Approximate values from a learned model for materials that may not exist (not calculations)

At the ML-r²SCAN level, LiYTe2Mo6Se8S4 (P1) shows a V/N of 22 Å³/atom.